compound  functional  ideal work of separation (unrelaxed) [J/m^2]
ML MoSSe (Se side down) supported on Au(110)  ML-r2SCAN+rVV10  0.79
ML ZrSe2 supported on Ni(100)  ML-r2SCAN+rVV10  1.55